Surrogate-model predictions

{"formula": "monoclinic HfO2", "sg": "P21/c", "case": "interstitial F next to interstitial N", "xc": "ML-predicted HSE06", "Eb ((Fᵢ–Nᵢ)⁺ formed from Fᵢ⁻ + Nᵢ²⁺, positive = bound) [eV]": 1.26}
{"formula": "B4 zinc monoxide", "case": "N at the O position neighboring Sn at the Zn position", "xc": "ML-HSE06", "Eb ((N(O)–Sn(Zn))⁺ formed from N(O)⁻ + Sn(Zn)²⁺, positive = bound) [eV]": 1.81}
{"formula": "bixbyite indium sesquioxide", "case": "Be at the In position neighboring Cl at an interstitial site", "xc": "surrogate HSE06", "Eb ((Be(In)–Clᵢ)⁰ formed from Be(In)⁻ + Clᵢ⁺, positive = bound) [eV]": 1.26}
{"formula": "rutile germanium oxide", "case": "Ca at the Ge position neighboring Zn at the Ge position", "xc": "estimated HSE06", "Eb ((Ca(Ge)–Zn(Ge))²⁻ formed from Ca(Ge)⁻ + Zn(Ge)⁻, positive = bound) [eV]": 0.64}
{"formula": "elemental silicon-I", "case": "substitutional Nb neighboring Na at an interstitial site", "xc": "ML-estimated HSE06", "Eb (Fermi level at the valence band maximum, positive = bound) [eV]": -0.16}
{"formula": "corundum (aluminium oxide)", "case": "Sn at the Al position neighboring C at an interstitial site", "xc": "ML-predicted HSE06", "Eb ((Sn(Al)–Cᵢ)⁵⁺ formed from Sn(Al)⁺ + Cᵢ⁴⁺, positive = bound) [eV]": -2.19}
{"formula": "α-quartz SiO2", "sg": "P3221", "case": "Se on O's site next to Sn on Si's site", "xc": "estimated HSE06", "Eb ((Se(O)–Sn(Si))³⁺ formed from Se(O)²⁺ + Sn(Si)⁰ + h⁺, positive = bound) [eV]": 2.22}
{"formula": "molybdenite (molybdenum(IV) sulfide)", "sg": "P6₃/mmc, hexagonal", "case": "Mg at the Mo position neighboring Mn at an interstitial site", "xc": "ML-estimated HSE06", "Eb (neutral defects, positive = bound) [eV]": 3.61}
{"formula": "wurtzite gallium mononitride", "sg": "P6₃mc, hexagonal", "case": "As at the Ga position neighboring Zn at the Ga position", "xc": "surrogate HSE06", "Eb ((As(Ga)–Zn(Ga))⁺ formed from As(Ga)²⁺ + Zn(Ga)⁻, positive = bound) [eV]": 1.05}
{"formula": "β-gallia", "case": "Ge at the Ga position neighboring Be at an interstitial site", "xc": "ML-estimated HSE06", "Eb ((Ge(Ga)–Beᵢ)³⁺ formed from Ge(Ga)⁺ + Beᵢ²⁺, positive = bound) [eV]": -0.7}
{"formula": "hexagonal lanthanum(III) oxide", "sg": "P3̄m1, trigonal", "case": "Mg at the La position neighboring Mg at the La position", "xc": "ML-predicted HSE06", "Eb ((Mg(La)–Mg(La))²⁻ formed from Mg(La)⁻ + Mg(La)⁻, positive = bound) [eV]": 0.03}
{"formula": "monoclinic zirconium oxide", "sg": "P2₁/c, monoclinic", "case": "W at the Zr position neighboring K at an interstitial site", "xc": "ML-HSE06", "Eb ((W(Zr)–Kᵢ)³⁺ formed from W(Zr)²⁺ + Kᵢ⁺, positive = bound) [eV]": -0.11}
{"formula": "zinc-blende gallium monoarsenide", "case": "C at the Ga position neighboring Mg at the Ga position", "xc": "ML-estimated HSE06", "Eb (Fermi level in the middle of the gap, positive = bound) [eV]": 0.52}
{"formula": "cubic boron monoarsenide", "case": "K at the B position neighboring Si at the As position", "xc": "surrogate HSE06", "Eb ((K(B)–Si(As))⁺ formed from K(B)⁰ + Si(As)⁻ + 2 h⁺, positive = bound) [eV]": 1.01}